Estimates from a network trained on simulations.

| Crystal | Symmetry | Case | Method | Remark | Result |
|---|---|---|---|---|---|
| a-Al0.32Si0.32Ge0.24La0.12O1.78 | - | - | ML-r²SCAN+rVV10 | a learned potential made the glass | formation energy -2.82 eV/atom |
| Fe12Na2P7 | P-6, hexagonal | - | ML-DFT (r2SCAN) | - | predicted band gap 0.00 eV |
| Ga2La4Se3Te6 | P1, triclinic | - | ML-r²SCAN+rVV10 | - | electron effective mass 0.67 m_e |
| interface between crystalline Zr3WN4 and HfSiO4 | - | - | ML-DFT (r2SCAN) | a learned potential made the glass | unrelaxed work of separation 0.92 J/m² |
| Pnnm InS (101) on R-3 CrGeTe3 (0001) | - | - | ML-r²SCAN+rVV10 with HSE06 band edges | - | valence offset (film less substrate) -0.26 eV |
| interface between Bi3Pd and ZrO2 | - | - | ML-DFT (r2SCAN) | a learned potential made the glass | unrelaxed work of separation 0.14 J/m² |
| ZrTe2/MoTe2 monolayer | - | - | ML-r²SCAN+rVV10 with HSE06 band edges | this method failed a lab check | electron barrier 1.17 eV |
| Fm-3m Xe(100) on R3m InSe(0001) | - | - | ML-r²SCAN+rVV10 with HSE06 band edges | - | valence offset (film less substrate) -2.41 eV |
| HfTe2/PdS2 monolayer | - | - | ML-r²SCAN+rVV10 with HSE06 band edges | this method failed a lab check | electron barrier 0.87 eV |
| Al3InP4 | P-43m, cubic | substitutional copper on the indium site (Cu_{In}) | an ML model of the study of a defect (r²SCAN, against HSE06's band edges) | further charges may be stable | defect's formation energy in mid-gap, under the growth that favours it 1.49 eV |
| Ba3Ni2O12Si3 | C2/c, monoclinic | - | ML-r²SCAN+U | - | predicted band gap 0.81 eV |
| Cs3K8SbTe4 | Pbam, orthorhombic | - | ML-r²SCAN+rVV10 | - | predicted band gap 1.38 eV |